Estimates, from a fitted model

# ML-estimated refractive index; ML-estimated point of fusion [K]; ML-estimated total thermal conductivity [W/mK]; ML-estimated volume per atom V₀ [Å^3]; ML-estimated fundamental gap [eV]
LaZr2Ta5O18: 2.25 2006 2.07 12.53 3.96
ReH4: 2.13 569 14.7 7.60 3.67
Li2H4WO6: 1.63 657 1.64 10.69 4.73
Fe1.81Si1.19O4: 1.83 1580 3.29 10.82 3.34
PI3F6: 1.75 356 1.13 22.6 2.66
Ni2H8S3Br2O12: 1.66 693 2.00 11.35 3.88
triclinic AlGe2HO6 (#2): 1.70 1275 5.8 10.97 5.69
Al5Bi3O12: 2.05 1682 5.4 12.01 3.17
BaSn2As2: 4.30 1255 1.67 29.3 0.42
SrCuAs2O7: 1.76 1350 2.49 13.51 3.01
ordered Sr1.5Ca0.5NiWS6: 2.76 1364 0.96 21.4 1.25
Si2H8TeCl6 (Fm-3m): 1.66 274 1.27 19.11 4.86
tetragonal SmSeF (#129): 2.51 1823 3.00 18.89 2.15
CeBa2TaO6: 2.03 2593 1.97 15.90 2.23
Ca2CS4: 2.00 1233 2.66 23.4 3.58
BiSe2Cl2: 2.70 673 0.75 27.2 1.61